amorphous S23Sb30Se47 was studied in ML-r²SCAN+rVV10 (remark: a learned potential made the glass), where its E equals 18 GPa.

Y$_{34}$Sn$_{16}$Se$_{13}$Te$_{37}$ glass was studied in ML-r²SCAN+rVV10 (remark: a learned potential made the glass), where its E equals 40 GPa.

glassy Zr$_{46}$Pt$_{54}$ was studied in ML-DFT-r2SCAN (remark: a learned potential made the glass; the modulus is about 15% above a fully relaxed glass's), where its E equals 106 GPa.

amorphous Si96Y4 oxide was studied in ML-r²SCAN+rVV10 (remark: a learned potential made the glass), where its E equals 68 GPa.

53.8In$_{2}$O$_{3}$-33.8SnO$_{2}$-12.3SiO$_{2}$ glass (mol%) was studied in ML-r²SCAN+rVV10 (remark: a learned potential made the glass), where its E equals 108 GPa.

Within ML-r²SCAN+rVV10, amorphous La55Sc30Zr15 oxide (remark: a learned potential made the glass) is found to have an E of 99 GPa.

amorphous Sb27Ge64Te9 was studied in ML-r²SCAN+rVV10 (remark: a learned potential made the glass), where its E equals 52 GPa.

Within ML-r²SCAN+rVV10, amorphous Si44S36Bi20 oxide (remark: a learned potential made the glass) is found to have an E of 51 GPa.

Within ML-r²SCAN+rVV10, amorphous B86Hf14 oxide (remark: a learned potential made the glass) is found to have an E of 45 GPa.

Ga$_{4}$Sb$_{4}$Te$_{70}$Se$_{22}$ glass was studied in ML-r²SCAN+rVV10 (remark: a learned potential made the glass), where its E equals 19 GPa.

Within ML-r²SCAN+rVV10, amorphous Si47H39W14 at 1.890 g/cm³ (remark: a learned potential made the glass) is found to have an E of 70 GPa.

Si$_{0.79}$B$_{0.21}$O$_{0.6}$N$_{0.863}$ glass was studied in ML-r²SCAN+rVV10 (remark: a learned potential made the glass), where its E equals 163 GPa.